Approximate values from a learned model (not simulated directly):

[ML-r2SCAN] C16 Hf31 N16 (R3m): bulk modulus = 261 GPa
[ML-r2SCAN+rVV10] Bi6 Sc1 Se2 (P-3m1): bulk modulus = 34.3 GPa
[ML-HSE06] Bi1 O4 V1 (Pbcn), fluorine atom occupying an oxygen lattice site (remark: further charges may be stable): transition level above valence band (+1/0) = 2.30 eV
[ML-r2SCAN] Pt4 Ti5 (211) (I4/mmm): work function = 3.94 eV
[ML-r2SCAN] Dy10 Mg4 Rh1 Ti3 (P4/mmm) (remark: 4f levels left out): predicted band gap = 0.00 eV
[an ML model of a learned potential] Ga0.26As0.47Te0.27 glass: density = 5.00 g/cm³
[ML-r2SCAN] K1 Nb2 O7 Y1 (P-421c): static dielectric constant = 53.3
[ML-HSE06 + spin-orbit coupling] ZnS1−xTex (x = 0.375)/Si1−xGex (x = 0.75) heterojunction, (001) orientation, at the in-plane lattice constant of GaAs (remark: this method failed a lab check): hole barrier from the first layer into the second = -0.88 eV
[ML-r2SCAN] ordered BaMgAs1.2P0.8Rh (P21/m): predicted band gap = 0.00 eV
[ML-r2SCAN+rVV10] ordered In0.5Ga0.25Al0.25As (01-12) (R3m), from the bulk band edges: ionization potential = 4.97 eV
[ML-r2SCAN] La1 Lu1 O8 V2 (I-4m2): mean lattice thermal conductivity with one isotope of each element at 300 K by the Boltzmann equation in r2SCAN = 3.9 W/(m K)
[ML-r2SCAN with hybrid band edges] a-Ba0.7La0.3O1.15–GaN interface (remark: a learned potential made the glass; this method failed a lab check): electron barrier = 0.98 eV